LaGaO3/CaZr0.5Ti0.5O3 on NaTaO3(001); an ML model of a dielectric-dependent hybrid+SOC (remark: this method failed a lab check); barrier height for electrons going from LaGaO3 to CaZr0.5Ti0.5O3: -1.07 eV
PbHfO3/SrZrO3 heterojunction, strained to LaScO3 (001); an ML model of a dielectric-dependent hybrid+SOC (remark: this method failed a lab check); barrier height for electrons going from PbHfO3 to SrZrO3: 1.23 eV
NaNb0.5Sb0.5O3/YIn0.75Lu0.25O3 on SrTiO3(001); an ML model of a dielectric-dependent hybrid+SOC (remark: this method failed a lab check); barrier height for electrons going from NaNb0.5Sb0.5O3 to YIn0.75Lu0.25O3: 1.29 eV
β-AlGaO3/β-In0.25Ga1.75O3 heterojunction, strained to β-Al1.25Ga0.75O3 (010); an ML model of a dielectric-dependent hybrid+SOC (remark: this method failed a lab check); barrier height for electrons going from β-AlGaO3 to β-In0.25Ga1.75O3: -1.47 eV
Sr0.5Pb0.5Zr0.25Ti0.75O3/PbHfO3 on BaTiO3(001); an ML model of a dielectric-dependent hybrid+SOC (remark: this method failed a lab check); barrier height for electrons going from Sr0.5Pb0.5Zr0.25Ti0.75O3 to PbHfO3: 0.22 eV
Ba0.5Pb0.5SnO3/BaZr0.75Ti0.25O3 on KTa0.25Nb0.75O3(001); an ML model of a dielectric-dependent hybrid+SOC (remark: this method failed a lab check); barrier height for electrons going from Ba0.5Pb0.5SnO3 to BaZr0.75Ti0.25O3: 0.91 eV
β-Al0.5In0.5GaO3/β-AlIn0.5Ga0.5O3 on β-In0.25Ga1.75O3(010); an ML model of a dielectric-dependent hybrid+SOC (remark: this method failed a lab check); barrier height for electrons going from β-Al0.5In0.5GaO3 to β-AlIn0.5Ga0.5O3: 0.15 eV
BiGaO3/SrZr0.5Hf0.5O3 heterojunction, strained to Ba0.5Sr0.5TiO3 (001); an ML model of a dielectric-dependent hybrid+SOC (remark: this method failed a lab check); barrier height for electrons going from BiGaO3 to SrZr0.5Hf0.5O3: 1.70 eV
CaZr0.75Ti0.25O3/LaSc0.25Y0.75O3 heterojunction, strained to GdScO3 (001); an ML model of a dielectric-dependent hybrid+SOC (remark: this method failed a lab check); barrier height for electrons going from CaZr0.75Ti0.25O3 to LaSc0.25Y0.75O3: 2.12 eV
SrTiO3/Ba0.5Ca0.5GeO3 on Ba0.5Ca0.5GeO3(001); an ML model of a dielectric-dependent hybrid+SOC (remark: this method failed a lab check); barrier height for electrons going from SrTiO3 to Ba0.5Ca0.5GeO3: -1.58 eV
CaSnO3/SrHf0.5Ti0.5O3 heterojunction, strained to Sr0.5Pb0.5Hf0.5Sn0.5O3 (001); an ML model of a dielectric-dependent hybrid+SOC (remark: this method failed a lab check); barrier height for electrons going from CaSnO3 to SrHf0.5Ti0.5O3: 0.66 eV
β-AlGaO3/β-Al1.5In0.5O3 heterojunction, strained to β-Al1.5Ga0.5O3 (−201); an ML model of a dielectric-dependent hybrid+SOC (remark: this method failed a lab check); barrier height for electrons going from β-AlGaO3 to β-Al1.5In0.5O3: -0.03 eV